Surrogate-model predictions

* monoclinic HfO₂, Crᵢ–S_O center: surrogate HSE06 E_bind ((S_O–Crᵢ)⁷⁺ from S_O⁴⁺ + Crᵢ³⁺, energy released on pairing) -1.94 eV